Compound, Symmetry, Theory, Onset of direct absorption at 1 per μm [eV]
C15H9BrClN2O3Re, P-1, ML-r2SCAN+rVV10 shifted to the HSE06 gap, 2.8